Surrogate-model predictions for possibly hypothetical materials

Compound  Functional  Remark  Result
InGaP (In fraction 0.5)/GaAsSb (Sb fraction 0.125) heterostructure on GaAs(001)  ML-HSE06 + spin-orbit coupling  this method failed a lab check  band offset CBM(GaAs0.875Sb0.125) − CBM(In0.5Ga0.5P) -0.21 eV
Zn0.375Cd0.625Se/CdS0.9375Te0.0625 on Si0.25Ge0.75(001)  ML-HSE06 + spin-orbit coupling  this method failed a lab check  band offset CBM(CdS0.9375Te0.0625) − CBM(Zn0.375Cd0.625Se) -0.18 eV
SiGe (Ge fraction 0.21875)/Si0.71875Ge0.1875Sn0.09375 heterostructure on Si(001)  ML-HSE06 + spin-orbit coupling  this method failed a lab check  band offset CBM(Si0.71875Ge0.1875Sn0.09375) − CBM(Si0.78125Ge0.21875) -0.04 eV
In0.75Al0.25As0.3125P0.125Sb0.5625/CdSeTe (Te fraction 0.375) heterostructure on CdTe(001)  ML-HSE06 + spin-orbit coupling  this method failed a lab check  band offset CBM(CdSe0.625Te0.375) − CBM(In0.75Al0.25As0.3125P0.125Sb0.5625) 0.03 eV
InGaAs (In fraction 0.5)/In0.5625Ga0.4375As0.3125P0.6875 heterostructure on GaAs(001)  ML-HSE06 + spin-orbit coupling  this method failed a lab check  band offset CBM(In0.5625Ga0.4375As0.3125P0.6875) − CBM(In0.5Ga0.5As) 0.29 eV
In0.75Al0.1875Ga0.0625Sb/InSb heterostructure on ZnTe(110)  ML-HSE06 + spin-orbit coupling  this method failed a lab check  band offset CBM(InSb) − CBM(In0.75Al0.1875Ga0.0625Sb) -0.19 eV
In0.125Al0.875As0.375P0.625/InGaP (In fraction 0.3125) heterostructure on In0.375Ga0.625As(001)  ML-HSE06 + spin-orbit coupling  this method failed a lab check  band offset CBM(In0.3125Ga0.6875P) − CBM(In0.125Al0.875As0.375P0.625) 0.14 eV
In0.9375Al0.0625As0.875Sb0.125/AlSb on GaSb(001)  ML-HSE06 + spin-orbit coupling  this method failed a lab check  band offset CBM(AlSb) − CBM(In0.9375Al0.0625As0.875Sb0.125) 1.32 eV
In0.3125Ga0.6875As0.75Sb0.25/InGaSb (In fraction 0.25) heterostructure on AlSb(001)  ML-HSE06 + spin-orbit coupling  this method failed a lab check  band offset CBM(In0.25Ga0.75Sb) − CBM(In0.3125Ga0.6875As0.75Sb0.25) 0.61 eV
In0.25Ga0.75As0.75Sb0.25/MgSe heterostructure on InP(001)  ML-HSE06 + spin-orbit coupling  this method failed a lab check  band offset CBM(MgSe) − CBM(In0.25Ga0.75As0.75Sb0.25) 0.84 eV
In0.125Al0.875As0.6875P0.3125/GaAs heterostructure on Ge(110)  ML-HSE06 + spin-orbit coupling  this method failed a lab check  band offset CBM(GaAs) − CBM(In0.125Al0.875As0.6875P0.3125) -0.05 eV
AlGaAs (Al fraction 0.375)/AlAsP (P fraction 0.3125) heterostructure on AlAs0.5P0.5(001)  ML-HSE06 + spin-orbit coupling  this method failed a lab check  band offset CBM(AlAs0.6875P0.3125) − CBM(Al0.375Ga0.625As) -0.42 eV
In0.5Al0.3125Ga0.1875As/InAsP (P fraction 0.3125) heterostructure on In0.5625Ga0.4375As(001)  ML-HSE06 + spin-orbit coupling  this method failed a lab check  band offset CBM(InAs0.6875P0.3125) − CBM(In0.5Al0.3125Ga0.1875As) -0.33 eV
InGaP (In fraction 0.5)/InAlP (In fraction 0.875) heterostructure on In0.75Ga0.25P(110)  ML-HSE06 + spin-orbit coupling  this method failed a lab check  band offset CBM(In0.875Al0.125P) − CBM(In0.5Ga0.5P) 0.06 eV
GaAsSb (Sb fraction 0.375)/Hg0.5Cd0.25Mg0.25Se heterostructure on GaAs0.4375Sb0.5625(110)  ML-HSE06 + spin-orbit coupling  this method failed a lab check  band offset CBM(Hg0.5Cd0.25Mg0.25Se) − CBM(GaAs0.625Sb0.375) -0.47 eV
GaSb/CdSTe (Te fraction 0.25) heterostructure on CdS0.6875Se0.3125(001)  ML-HSE06 + spin-orbit coupling  this method failed a lab check  band offset CBM(CdS0.75Te0.25) − CBM(GaSb) -0.72 eV
Zn0.375Mg0.625Se0.625Te0.375/GaP heterostructure on ZnTe(001)  ML-HSE06 + spin-orbit coupling  this method failed a lab check  band offset CBM(GaP) − CBM(Zn0.375Mg0.625Se0.625Te0.375) -0.74 eV
AlGaP (Al fraction 0.625)/AlAs heterostructure on GaP(001)  ML-HSE06 + spin-orbit coupling  this method failed a lab check  band offset CBM(AlAs) − CBM(Al0.625Ga0.375P) -0.13 eV
Si0.75Ge0.25/Si0.59375Ge0.40625 on Si0.96875Sn0.03125(001)  ML-HSE06 + spin-orbit coupling  this method failed a lab check  band offset CBM(Si0.59375Ge0.40625) − CBM(Si0.75Ge0.25) 0.07 eV
InGaAs (In fraction 0.9375)/GaAsSb (Sb fraction 0.8125) heterostructure on GaAs(001)  ML-HSE06 + spin-orbit coupling  this method failed a lab check  band offset CBM(GaAs0.1875Sb0.8125) − CBM(In0.9375Ga0.0625As) 0.78 eV
Ge/Si0.21875Ge0.6875Sn0.09375 heterostructure on GaAs(110)  ML-HSE06 + spin-orbit coupling  this method failed a lab check  band offset CBM(Si0.21875Ge0.6875Sn0.09375) − CBM(Ge) -0.04 eV
InGaN (In fraction 0.25)/In0.125Al0.75Ga0.125N heterostructure on ZnO(0001)  ML-HSE06 + spin-orbit coupling  this method failed a lab check  band offset CBM(In0.125Al0.75Ga0.125N) − CBM(In0.25Ga0.75N) 1.14 eV
AlAs/In0.0625Al0.9375As on Al0.5Ga0.5As(110)  ML-HSE06 + spin-orbit coupling  this method failed a lab check  band offset CBM(In0.0625Al0.9375As) − CBM(AlAs) 0.00 eV
Zn0.0625Cd0.9375S0.75Se0.25/In0.8125Ga0.1875P on GaSb(110)  ML-HSE06 + spin-orbit coupling  this method failed a lab check  band offset CBM(In0.8125Ga0.1875P) − CBM(Zn0.0625Cd0.9375S0.75Se0.25) -0.06 eV
GaAs/Al0.4375Ga0.5625As0.6875P0.3125 heterostructure on InP(001)  ML-HSE06 + spin-orbit coupling  this method failed a lab check  band offset CBM(Al0.4375Ga0.5625As0.6875P0.3125) − CBM(GaAs) 0.38 eV
AlAsP (P fraction 0.75)/AlAsP (P fraction 0.0625) heterostructure on InP(001)  ML-HSE06 + spin-orbit coupling  this method failed a lab check  band offset CBM(AlAs0.9375P0.0625) − CBM(AlAs0.25P0.75) 0.28 eV
AlAs/GaP0.625Sb0.375 on In0.625Al0.375P(110)  ML-HSE06 + spin-orbit coupling  this method failed a lab check  band offset CBM(GaP0.625Sb0.375) − CBM(AlAs) 0.13 eV
Al0.5625Ga0.4375As0.4375Sb0.5625/In0.375Ga0.625As0.5625Sb0.4375 heterostructure on GaSb(001)  ML-HSE06 + spin-orbit coupling  this method failed a lab check  band offset CBM(In0.375Ga0.625As0.5625Sb0.4375) − CBM(Al0.5625Ga0.4375As0.4375Sb0.5625) -0.72 eV
InAlN (In fraction 0.125)/AlGaN (Al fraction 0.875) heterostructure on ZnO(10−10)  ML-HSE06 + spin-orbit coupling  this method failed a lab check  band offset CBM(Al0.875Ga0.125N) − CBM(In0.125Al0.875N) 0.41 eV
GaAs/Al0.1875Ga0.8125As0.625P0.375 on InAs0.8125P0.1875(110)  ML-HSE06 + spin-orbit coupling  this method failed a lab check  band offset CBM(Al0.1875Ga0.8125As0.625P0.375) − CBM(GaAs) 0.31 eV
InAs/In0.875Ga0.125As0.6875P0.3125 on GaSb(001)  ML-HSE06 + spin-orbit coupling  this method failed a lab check  band offset CBM(In0.875Ga0.125As0.6875P0.3125) − CBM(InAs) 0.15 eV
Al0.8125Ga0.1875As0.75Sb0.25/AlAsP (P fraction 0.875) heterostructure on GaSb(001)  ML-HSE06 + spin-orbit coupling  this method failed a lab check  band offset CBM(AlAs0.125P0.875) − CBM(Al0.8125Ga0.1875As0.75Sb0.25) -0.41 eV